Surrogate-model predictions

Task: estimate the ML-predicted HSE06 result for a complex of lithium replacing a silicon atom and a Be_i interstitial in orthorhombic Si2N2O (remark: shallow levels aren't counted).
Answer: transition level above valence band (-1/-2) 5.51 eV

Task: estimate the ML-predicted HSE06 result for the nearest-neighbour pair of Mg at a site normally held by Si and the Fe_Si substitutional defect in β-Si3N4 (remark: shallow levels aren't counted).
Answer: +1/0 charge-state transition energy above the VBM 0.2 eV

Q: What does ML-estimated HSE06 give for Se substituting for N next to substitutional Zn on the Al site in wurtzite AlN (remark: shallow levels aren't counted)?
A: The +2/0 charge-state transition energy above the VBM is 0.78 eV.

Task: estimate the surrogate HSE06 result for As in place of one O atom paired with Ta replacing a Hf atom in monoclinic HfO2 (space group P21/c) (remark: shallow levels aren't counted).
Answer: transition level above valence band (-1/-2) 5.24 eV